Surrogate-model predictions

Q: What does ML-HSE06 give for a substitutional C impurity at the O site neighboring a substitutional I impurity at the O site (C_O–I_O) in monoclinic HfO2 in P2_1/c, no. 14?
A: The association energy for C_O^4+ + I_O^1+ ⇌ (C_O–I_O)^5+ (positive if bound) is 0.28 eV.